Surrogate-model predictions

Formula, Symmetry, Case, Functional, Remark, Result
monoclinic HfO2, -, N_O-N_O complex, surrogate HSE06, shallow levels aren't counted, +4/+3 level relative to the VBM 1.28 eV
wurtzite GaN, -, Cu on Ga's site next to interstitial Cu, surrogate HSE06, shallow levels aren't counted, ε(+1/0) above the valence band maximum 0.44 eV
4H-SiC, P63mc, nearest-neighbor pair of interstitial C and Br at a Si site, surrogate HSE06, -, binding energy (positive if they attract) (Br_Si(+1) + C_i(+1) → Br_Si–C_i(+2)) 1.36 eV
theta-Al2O3, -, Sc_Al substitutional defect paired with interstitial F at nearest-neighbour distance, surrogate HSE06, -, binding energy of the complex formed via Sc_Al(0) + F_i(+1) → Sc_Al–F_i(+1) 0.44 eV
ZrO2, -, "0 state of the Te_O-V_O pair, tetragonal", ML-estimated r2SCAN, -, migration barrier 3.09 eV
HfZrO4, Pc, "Si atom occupying a Hf site paired with an extra, interstitial Na atom, an ordered alloy", surrogate HSE06, -, E_B (neutral) 1.3 eV
α-quartz SiO2, P3221, one Re atom in place of a host Si atom in the first coordination shell of a single Be interstitial, estimated HSE06, -, binding energy (positive if they attract) (Re_Si(0) + Be_i(+2) → Re_Si–Be_i(+2)) 0.58 eV
β-Ga2O3, -, nearest-neighbour configuration of C occupying one O site and an interstitial O atom, estimated HSE06, shallow levels aren't counted, transition level above valence band (+4/+2) 1.8 eV